ML estimates for possibly hypothetical materials (not calculations).

1L-SnSe on a Zr(0001) electrode | ML-r2SCAN+rVV10 with HSE06 band edges (remark: this method failed a lab check) | ΦBn: 0.84 eV
Ni on diamond(111) | ML-r2SCAN with HSE06 band edges (remark: this method failed a lab check) | ΦBn: 4.37 eV